Estimated by a model fitted to DFT

{"formula": "wurtzite AlN", "case": "Ta interstitial in the +1 charge state", "xc": "ML-predicted HSE06", "energy barrier for diffusion (excluding formation) [eV]": 1.79}
{"formula": "wurtzite GaN", "case": "Hf on Ga's site next to a vacancy of Ga", "xc": "ML-HSE06", "binding energy with the Fermi level at mid-gap [eV]": 1.26}
{"formula": "InGaZnO4", "sg": "P2/m", "case": "Be on Zn's site next to interstitial vanadium (V, which isn't a vacancy), an ordered alloy", "xc": "surrogate HSE06 hybrid DFT", "association energy for Be_{Zn} (q = 0) + vanadium_{i} (q = +1) -> (Be_{Zn}-vanadium_{i}) (q = +1) (positive = bound) [eV]": 0.63}
{"formula": "4H-SiC", "case": "F on C's site next to interstitial C", "xc": "ML-estimated HSE06", "remark": "shallow levels aren't counted", "0/-1 level, VBM-referenced [eV]": 2.63}
{"formula": "monoclinic ZrO2", "case": "Hf_Zr-Te_O complex", "xc": "ML-estimated HSE06", "remark": "shallow levels aren't counted", "CBM-referenced depth of ε(+6/+4) [eV]": 4.51}
{"formula": "α-quartz SiO2", "case": "Zn_Si-K_i pair", "xc": "ML-predicted HSE06", "remark": "shallow levels aren't counted", "thermodynamic charge transition level (+1/0) from the valence band [eV]": 1.08}
{"formula": "bixbyite In2O3", "case": "Ba_In-Be_i complex", "xc": "surrogate HSE06", "binding energy (positive if they attract) (Ba_In(-1) + Be_i(+2) → Ba_In–Be_i(+1)) [eV]": 1.11}
{"formula": "zinc-blende InP", "case": "Zr_i with charge +1", "xc": "ML-r2SCAN", "migration enthalpy [eV]": 1.49}
{"formula": "Hf0.5Zr0.5O2 in hafnia's polar orthorhombic form, with Hf and Zr in alternate (001) planes", "case": "Be_Hf substitutional defect as a nearest neighbour of Ti occupying one Hf site", "xc": "ML-predicted HSE06", "remark": "shallow levels aren't counted", "E(0/-1) − E_VBM [eV]": 1.34}
{"formula": "monoclinic HfO2", "case": "one O atom in an interstitial position with a single B atom replacing Hf as its nearest neighbour", "xc": "estimated HSE06", "binding energy (positive if they attract) (Fermi level at the host's own trapped hole's level) [eV]": 0.8}
{"formula": "rutile SnO2", "case": "As(O) diffusing via V(O) in charge state +1", "xc": "ML-estimated r2SCAN", "migration barrier [eV]": 2.54}
{"formula": "β-Ga2O3", "case": "1NN complex of a single Ge atom replacing Ga with an extra N atom between lattice sites", "xc": "ML-HSE06", "remark": "shallow levels aren't counted", "E(+3/+2) − E_VBM [eV]": 0.91}
{"formula": "3C-GaP", "case": "nearest-neighbor pair of a F_i interstitial and a Be_Ga substitution", "xc": "ML-predicted HSE06", "equilibrium binding energy at the valence band's top [eV]": 1.01}
{"formula": "sapphire (Al2O3)", "case": "Mg at an Al site beside Be replacing an Al atom", "xc": "estimated HSE06", "energy released by the reaction Be_Al(+1) + Mg_Al(-1) → Be_Al–Mg_Al(0) [eV]": 0.75}
{"formula": "molybdenite (MoS2)", "sg": "P63/mmc", "case": "O on S's site next to interstitial Co", "xc": "ML-HSE06", "remark": "shallow levels aren't counted", "ε(+1/0) referenced to the valence band edge [eV]": 1.18}
{"formula": "rutile TiO2", "case": "Sb on Ti's site next to W on Ti's site", "xc": "ML-predicted HSE06", "binding energy for Sb_Ti(+1) + W_Ti(+1) → Sb_Ti–W_Ti(+2) [eV]": -0.04}